NiTh4N4 (space group I4/mmm), (001) surface
functional: ML-r2SCAN
work function φ: 2.0 eV